Estimates from a network trained on simulations for materials that may not exist (not calculations).

ML-r²SCAN+rVV10 with HSE06 band edges run on C2/c Cu6Sn5(100) on Fm-3m HfO2(110) (remark: this method failed a lab check) finished: ΦBn = 2.0 eV
ML-r²SCAN+rVV10 with HSE06 band edges run on Fm-3m Pd(110) on R-3m B(11-20) (remark: this method failed a lab check) finished: ΦBn = 2.0 eV